Predictions of a model fitted to DFT for known or invented materials (not calculations).

When substitutional F on the S site in cubic ZrOS (Δμ at the growth limit of lowest defect ΔHf) is calculated with ML-r²SCAN with HSE06 band edges (remark: further charges may be stable), the formation energy ΔEf with the Fermi level at the center of the bandgap is 0.07 eV. We ran an ML model of a dielectric-dependent hybrid+SOC on a SrZrO3/SrSnO3 heterostructure, (001) orientation, at the in-plane lattice constant of LaLu0.75Y0.25O3 (remark: this method failed a lab check) and found that its valence band lineup (SrZrO3 measured from SrSnO3) is 0.04 eV. We ran ML-r²SCAN on O6 Si1 Sn2 (space group P2_1/c, no. 14) and found that its shear modulus μ is 112 GPa. When a vacant Hf site in Hf1 Ir1 Mn2 O8 (space group P3m1, no. 156) is calculated with ML-r²SCAN with HSE06 band edges (remark: further charges may be stable), the ε(0/+) − Ev is 0.58 eV. When magnesium in cobalt at 650 K is calculated with ML-r²SCAN, the ΔG_seg (bulk → GB) is -0.52 eV. When Au6 Fe1 Zn5 (space group Cmmm, no. 65) is calculated with ML-r²SCAN, the plasma frequency is 6.06 eV. We ran ML-r²SCAN on IrPd2Pb6 (space group I4/mcm) and found that its ρ(300 K) is 53 μΩ·cm. When the NiGa/CdSe(0001) interface is calculated with ML-r²SCAN with HSE06 band edges (remark: this method failed a lab check), the Schottky barrier to the conduction band is -0.03 eV. When the Zr2Si/3C-SiC(001) interface is calculated with ML-r²SCAN with HSE06 band edges (remark: this method failed a lab check), the Schottky barrier to the conduction band is 0.46 eV. We ran ML-r²SCAN+rVV10 with HSE06 band edges on TmTl(111) on CdBr2(0001) [4H polytype] (remark: this method failed a lab check; 4f levels left out) and found that its Schottky barrier to the conduction band is 0.07 eV. When a neutral vacant Pd site in Hg10 Pd7 Sb1 Te2 (space group P-4m2, no. 115) (Pd-rich growth conditions) is calculated with ML-r²SCAN+rVV10, the energy of formation is 0.44 eV. We ran ML-r²SCAN with HSE06 band edges on substitutional Al on the Zn site in P2 S6 Zn1 (space group C2/c, no. 15) (remark: further charges may be stable) and found that its ε(0/+) − Ev is 1.65 eV.